Learned estimates of DFT results

crystal & space group & system & theory & remark & result \\
\hline
BaHfS3 & Amm2 & - & ML-DFT (r2SCAN) & - & ion-clamped dielectric constant 7.04 \\
amorphous SiBaAlSrON (24.6 at.% Si, 9.2 at.% Ba, 6.6 at.% Al, 3.5 at.% Sr, 24.1 at.% O and 31.9 at.% N) & - & - & ML-r2SCAN+rVV10 & a learned potential made the glass & Young modulus 101 GPa \\
P2Sn3 & P-4c2 & - & ML-hybrid DFT (HSE06) & - & predicted energy band gap 0.05 eV \\
InIrLa4 & C2/c, No. 15 & neutral La vacancy, under lanthanum-rich conditions & ML-DFT (r2SCAN) & - & energy of formation 1.66 eV \\
VTe2/1L-arsenene contact & - & - & ML-r2SCAN+rVV10 with HSE06 band edges & this method failed a lab check & n-type SBH 1.19 eV \\
Mg2CaSb2 & P-3m1, No. 164 & - & ML-r2SCAN and r2SCAN+rVV10 & - & static k value 14.6 \\
interface of GaAs1−xSbx (x = 0.0625) with AlxGa1−xAs (x = 0.375) on Al0.9375Ga0.0625As(001) & - & - & ML-HSE06 + spin-orbit coupling & this method failed a lab check & barrier height for holes going from GaAs0.9375Sb0.0625 to Al0.375Ga0.625As 0.33 eV \\
ScAg4 on Ga2AsP(110) & - & - & ML-r2SCAN with HSE06 band edges & this method failed a lab check & n-type SBH 0.94 eV \\
Sn2GeMoO6 & I4/m, No. 87 & - & ML-hybrid DFT (HSE06) & - & ion-clamped dielectric constant 6.05 \\
ScLaSr3N4 & C2/c, No. 15 & - & ML-DFT (r2SCAN) & - & E_f -1.16 eV atom⁻¹ \\
HfIr3/GaAs (110) metal-semiconductor junction & - & - & ML-DFT (r2SCAN) & - & γ_int 0.77 J/m2 \\
interface of YScO3 with Ca0.5Pb0.5Hf0.5Ge0.5O3 on SrTiO3(001) & - & - & an ML model of a dielectric-dependent hybrid + spin-orbit coupling & this method failed a lab check & barrier height for holes going from YScO3 to Ca0.5Pb0.5Hf0.5Ge0.5O3 -1.01 eV \\